Estimated by a model fitted to DFT

Crystal; Theory; Remark; Work of interfacial separation [J m-2]
P4/mmm FePt(101) on P63/mmc Nb2GaC(0001); estimated r2SCAN+rVV10; -; 4.99
Nb3S4(10-10) (P63/m) on CuBr(110) (F-43m); estimated r2SCAN+rVV10; this method failed a lab check: work of separation; 0.98
Pm-3m Fe4N(111) on Fd-3m PrMg2(111); estimated r2SCAN+rVV10; -; 2.82
Pmmn CuTe(001) on Fm-3m Pd(111); estimated r2SCAN+rVV10; -; 1.69